Machine-learning estimates for known or invented materials:

Calculations on amorphous As13Se63S24 with ML-r²SCAN with HSE06's shift (remark: a learned potential made the glass; this method failed a lab check) yield a predicted band gap energy by the Tauc method of 1.64 eV.
Calculations on amorphous 75.6TiO2·16.3Ta2O5·8.1BaO with ML-r²SCAN with HSE06's shift (remark: a learned potential made the glass; this method failed a lab check) yield a predicted band gap energy by the Tauc method of 4.17 eV.
With ML-r²SCAN with HSE06's shift, we obtain for amorphous 67.1TiO2·15.6B2O3·17.3SnO2 (remark: a learned potential made the glass; this method failed a lab check) a predicted band gap energy by the Tauc method of 4.03 eV.
Calculations on amorphous Si58B36Zr6 oxynitride with 69% N with ML-r²SCAN with HSE06's shift (remark: a learned potential made the glass; this method failed a lab check) yield a predicted band gap energy by the Tauc method of 3.84 eV.
Calculations on amorphous Si87Sr13 oxynitride with 47% N with ML-r²SCAN with HSE06's shift (remark: a learned potential made the glass; this method failed a lab check) yield a predicted band gap energy by the Tauc method of 5.08 eV.
Calculations on a-Sc0.42Hf0.33La0.25O1.405N0.174 with ML-r²SCAN with HSE06's shift (remark: a learned potential made the glass; this method failed a lab check) yield a predicted band gap energy by the Tauc method of 4.09 eV.
With ML-r²SCAN with HSE06's shift, we obtain for amorphous 24.8Ta2O5·46.9SiO2·13.1La2O3·15.2BaO (remark: a learned potential made the glass; this method failed a lab check) a predicted band gap energy by the Tauc method of 5.23 eV.
With ML-r²SCAN with HSE06's shift, we obtain for amorphous Y49Si35Al16 oxide (remark: a learned potential made the glass; this method failed a lab check) a predicted band gap energy by the Tauc method of 6.12 eV.
Calculations on Hf51Ga12Si37 metallic glass with ML-r²SCAN with HSE06's shift (remark: a learned potential made the glass; this method failed a lab check) yield a predicted band gap energy by the Tauc method of 2.83 eV.
Calculations on amorphous 51.7BaO·33.3SnO2·14.9In2O3 with ML-r²SCAN with HSE06's shift (remark: a learned potential made the glass; this method failed a lab check) yield a predicted band gap energy by the Tauc method of 2.93 eV.
Calculations on a-Ge51As30Se19 with ML-r²SCAN with HSE06's shift (remark: a learned potential made the glass; this method failed a lab check) yield a predicted band gap energy by the Tauc method of 0.52 eV.
With ML-r²SCAN with HSE06's shift, we obtain for a-As7Sb15Te25Se53 (remark: a learned potential made the glass; this method failed a lab check) a predicted band gap energy by the Tauc method of 0.93 eV.
With ML-r²SCAN with HSE06's shift, we obtain for amorphous Si56Hf44 oxide (remark: a learned potential made the glass; this method failed a lab check) a predicted band gap energy by the Tauc method of 6.07 eV.
Calculations on amorphous 36.6In2O3·35.2SiO2·23.9SnO2·4.2Ga2O3 with ML-r²SCAN with HSE06's shift (remark: a learned potential made the glass; this method failed a lab check) yield a predicted band gap energy by the Tauc method of 2.87 eV.
Calculations on amorphous 42.9La2O3·45.7HfO2·11.4CaO with ML-r²SCAN with HSE06's shift (remark: a learned potential made the glass; this method failed a lab check) yield a predicted band gap energy by the Tauc method of 5.25 eV.
With ML-r²SCAN with HSE06's shift, we obtain for amorphous 76.5HfO2·14.8Nb2O5·8.6Al2O3 (remark: a learned potential made the glass; this method failed a lab check) a predicted band gap energy by the Tauc method of 4.38 eV.
With ML-r²SCAN with HSE06's shift, we obtain for amorphous Si55Al26Y19 oxynitride with 48% N (remark: a learned potential made the glass; this method failed a lab check) a predicted band gap energy by the Tauc method of 4.70 eV.
Calculations on amorphous 43Al2O3·33B2O3·24Y2O3 with ML-r²SCAN with HSE06's shift (remark: a learned potential made the glass; this method failed a lab check) yield a predicted band gap energy by the Tauc method of 6.34 eV.
Calculations on amorphous 47.7Nb2O5·43.8TiO2·8.6Bi2O3 with ML-r²SCAN with HSE06's shift (remark: a learned potential made the glass; this method failed a lab check) yield a predicted band gap energy by the Tauc method of 4.00 eV.
Calculations on amorphous 71.8SiO2·17.9K2O·10.3Al2O3 with ML-r²SCAN with HSE06's shift (remark: a learned potential made the glass; this method failed a lab check) yield a predicted band gap energy by the Tauc method of 6.22 eV.
With ML-r²SCAN with HSE06's shift, we obtain for a-Ba44Ge12P12Se32 (remark: a learned potential made the glass; this method failed a lab check) a predicted band gap energy by the Tauc method of 1.96 eV.
Calculations on a-Ag5Sb47Se48 with ML-r²SCAN with HSE06's shift (remark: a learned potential made the glass; this method failed a lab check) yield a predicted band gap energy by the Tauc method of 0.83 eV.
With ML-r²SCAN with HSE06's shift, we obtain for a-Ge41As28Se31 (remark: a learned potential made the glass; this method failed a lab check) a predicted band gap energy by the Tauc method of 0.71 eV.
With ML-r²SCAN with HSE06's shift, we obtain for amorphous 40.9Ta2O5·40.9Nb2O5·18.2WO3 (remark: a learned potential made the glass; this method failed a lab check) a predicted band gap energy by the Tauc method of 4.18 eV.